Surrogate-model predictions

ML-estimated r²SCAN+rVV10 run on SiO2 (100) [P4_12_12] on top of Ge (111) [Fd-3m] finished: work of separation W_sep = 2.28 J/m^2
ML-estimated r²SCAN+rVV10 run on Mn5Ge3 (10-10) [P6_3/mcm] on top of AlAs (110) [F-43m] (remark: this method failed a lab check: work of separation) finished: work of separation W_sep = 1.34 J/m^2
ML-estimated r²SCAN+rVV10 run on Ru (10-11) [P6_3/mmc] on top of Co (100) [Fm-3m] finished: work of separation W_sep = 4.83 J/m^2
ML-estimated r²SCAN+rVV10 run on Pm-3m Cu3Au(100) on Pm-3m YbHg(110) finished: work of separation W_sep = 2.6 J/m^2
ML-estimated r²SCAN+rVV10 run on HfTe2 (0001) [P-3m1] on top of Nb3Se4 (11-20) [P6_3/m] finished: work of separation W_sep = 0.26 J/m^2
ML-estimated r²SCAN+rVV10 run on TaAs2 (20-1) [C2/m] on top of HfC (100) [Fm-3m] finished: work of separation W_sep = 1.36 J/m^2
ML-estimated r²SCAN+rVV10 run on TaO2 (101) [P4_2/mnm] on top of HfSe2 (0001) [P-3m1] (remark: this method failed a lab check: work of separation) finished: work of separation W_sep = 0.62 J/m^2
ML-estimated r²SCAN+rVV10 run on Ba3SiO5 (112) [I4/mcm] on top of InTaO4 (110) [P2/c] finished: work of separation W_sep = 1.16 J/m^2
ML-estimated r²SCAN+rVV10 run on Pm-3m TiTc(111) on Fm-3m ZrN(100) finished: work of separation W_sep = 3.48 J/m^2
ML-estimated r²SCAN+rVV10 run on TiRu (110) [Pm-3m] on top of V (100) [Im-3m] finished: work of separation W_sep = 4.4 J/m^2
ML-estimated r²SCAN+rVV10 run on BaO2 (001) [I4/mmm] on top of Si (110) [Fd-3m] finished: work of separation W_sep = 2.92 J/m^2
ML-estimated r²SCAN+rVV10 run on P63/mmc Cr2AlC(0001) on P4/mbm V3B2(100) finished: work of separation W_sep = 5.42 J/m^2
ML-estimated r²SCAN+rVV10 run on Ta2C (0001) [P-3m1] on top of LaRu2 (111) [Fd-3m] finished: work of separation W_sep = 3.28 J/m^2
ML-estimated r²SCAN+rVV10 run on Fm-3m LaBi(100) on Pmc21 AlGaN2(100) [wurtzite (11-20)] (remark: this method failed a lab check: work of separation) finished: work of separation W_sep = 0.99 J/m^2
ML-estimated r²SCAN+rVV10 run on FeCo (110) [Pm-3m] on top of ZnSe (111)B [F-43m] (remark: this method failed a lab check: work of separation) finished: work of separation W_sep = 1.85 J/m^2
ML-estimated r²SCAN+rVV10 run on CuI (100) [F-43m] on top of Cu2ZnGeTe4 (001) [I-4] finished: work of separation W_sep = 0.54 J/m^2
ML-estimated r²SCAN+rVV10 run on CuAl (001) [C2/m] on top of SrZrO3 (100) [Pm-3m] (remark: this method failed a lab check: work of separation) finished: work of separation W_sep = 1.85 J/m^2
ML-estimated r²SCAN+rVV10 run on I41/amd Mo2N(001) on F-43m GaAs(110) (remark: this method failed a lab check: work of separation) finished: work of separation W_sep = 1.79 J/m^2
ML-estimated r²SCAN+rVV10 run on YB12 (110) [Fm-3m] on top of Ti3B4 (001) [Immm] finished: work of separation W_sep = 4.83 J/m^2
ML-estimated r²SCAN+rVV10 run on P4/mmm PdHg(101) on P-6m2 ZrTe(11-20) finished: work of separation W_sep = 1.61 J/m^2
ML-estimated r²SCAN+rVV10 run on NbIr (110) [P4/mmm] on top of TiN (100) [Fm-3m] finished: work of separation W_sep = 2.96 J/m^2
ML-estimated r²SCAN+rVV10 run on NbGe2 (0001) [P6_222] on top of MoP (10-11) [P-6m2] finished: work of separation W_sep = 3.79 J/m^2
ML-estimated r²SCAN+rVV10 run on K2Se3 (110) [Cmc2_1] on top of GeSb2Te4 (0001) [R-3m] finished: work of separation W_sep = 0.25 J/m^2
ML-estimated r²SCAN+rVV10 run on Pnma YScO3(100) on Fm-3m CdF2(110) finished: work of separation W_sep = 1.69 J/m^2